Estimated by a model fitted to DFT

cubic CdS(100) covered by AlGaAs2(112) [zincblende (110)]
functional: estimated r2SCAN+rVV10
work of interfacial separation: 0.79 J/m^2

SrCaSn(100) covered by Mo3Ge(100)
functional: estimated r2SCAN+rVV10
remark: this method failed a lab check: work of separation
work of interfacial separation: 1.85 J/m^2

P-3m1 Co2AlSi2(0001) on Fm-3m YSe(100)
functional: estimated r2SCAN+rVV10
work of interfacial separation: 2.13 J/m^2

Ag(110) covered by CoGe2(111)
functional: estimated r2SCAN+rVV10
work of interfacial separation: 1.75 J/m^2

Re(10-11) covered by LaSe(100)
functional: estimated r2SCAN+rVV10
work of interfacial separation: 2.16 J/m^2

VRh3(111) covered by PtIn2(111)
functional: estimated r2SCAN+rVV10
work of interfacial separation: 2.86 J/m^2

Ba3P4(100) covered by cubic TaN(100)
functional: estimated r2SCAN+rVV10
remark: this method failed a lab check: work of separation
work of interfacial separation: 1.19 J/m^2

ZrTe(10-11) covered by ZrRu(110)
functional: estimated r2SCAN+rVV10
work of interfacial separation: 2.81 J/m^2

Cu2S(101) covered by Ir(110)
functional: estimated r2SCAN+rVV10
remark: this method failed a lab check: work of separation
work of interfacial separation: 2.97 J/m^2

Pm-3m Fe4N(111) on P63/mmc Dy(10-10)
functional: estimated r2SCAN+rVV10
work of interfacial separation: 3.46 J/m^2

R-3m Sb2Te2Se(0001) on F-43m ZnTe(111)A
functional: estimated r2SCAN+rVV10
work of interfacial separation: 0.32 J/m^2

Rh(111)/Sn-terminated Zr2SnC(0001)
functional: estimated r2SCAN+rVV10
remark: this method has passed no lab check, and failed one on pairs that react
work of separation (WoS): 3.77 J/m^2

CaMg2Sb2(0001) covered by TiRu(100)
functional: estimated r2SCAN+rVV10
remark: this method failed a lab check: work of separation
work of interfacial separation: 2.29 J/m^2

Pa(101) covered by YGa2(10-11)
functional: estimated r2SCAN+rVV10
work of interfacial separation: 2.64 J/m^2

PbTe(110) covered by ZrGe2(010)
functional: estimated r2SCAN+rVV10
remark: this method failed a lab check: work of separation
work of interfacial separation: 1.15 J/m^2

Mg(10-11) covered by β-W(111)
functional: estimated r2SCAN+rVV10
work of interfacial separation: 3.24 J/m^2

GaS(0001) covered by B13C2(0001)
functional: estimated r2SCAN+rVV10
remark: this method failed a lab check: work of separation
work of interfacial separation: 1.09 J/m^2

β-W(110) covered by TaSb2(20-1)
functional: estimated r2SCAN+rVV10
work of interfacial separation: 3.09 J/m^2

P63/mmc Ru(0001) on Im-3m Ta(100)
functional: estimated r2SCAN+rVV10
work of interfacial separation: 5.37 J/m^2

C2/m TaAs2(20-1) on R-3m Y2C(10-14)
functional: estimated r2SCAN+rVV10
work of interfacial separation: 2.48 J/m^2

PbZrO3(001) covered by Ti3AlN(100)
functional: estimated r2SCAN+rVV10
remark: this method failed a lab check: work of separation
work of interfacial separation: 2.97 J/m^2

Si3Ge(110) [diamond structure (100)] covered by MgAg(111)
functional: estimated r2SCAN+rVV10
remark: this method failed a lab check: work of separation
work of interfacial separation: 1.99 J/m^2

Fm-3m ErSb(100) on Fm-3m NaI(100)
functional: estimated r2SCAN+rVV10
remark: this method failed a lab check: work of separation
work of interfacial separation: 0.69 J/m^2

P-31c Ti3O(0001) on Cmce Bi2TeO6(110)
functional: estimated r2SCAN+rVV10
remark: this method failed a lab check: work of separation
work of interfacial separation: 7.31 J/m^2

P63/mmc PdTe(10-11) on R-3m Ti8C5(01-12)
functional: estimated r2SCAN+rVV10
work of interfacial separation: 2.42 J/m^2

Pt(001)/KMgF3(110)
functional: estimated r2SCAN+rVV10
remark: this method failed a lab check: a work of adhesion's change between two substrates
work of separation (WoS): 0.55 J/m^2

YCu5(11-21) covered by NbB(001)
functional: estimated r2SCAN+rVV10
work of interfacial separation: 3.66 J/m^2

I4/mmm MoSi2(110) on P21/c Co2Al9(101)
functional: estimated r2SCAN+rVV10
work of interfacial separation: 3.16 J/m^2

Ni3P(110) covered by NdSe(100)
functional: estimated r2SCAN+rVV10
work of interfacial separation: 2.05 J/m^2

Ta2N(11-2-1) covered by Ti2O(01-11)
functional: estimated r2SCAN+rVV10
work of interfacial separation: 4.62 J/m^2

Sr3SnO(100) covered by PaIr3(100)
functional: estimated r2SCAN+rVV10
work of interfacial separation: 2.67 J/m^2

Cs2PtCl6(111) covered by Pa(110)
functional: estimated r2SCAN+rVV10
remark: this method failed a lab check: work of separation
work of interfacial separation: 1.68 J/m^2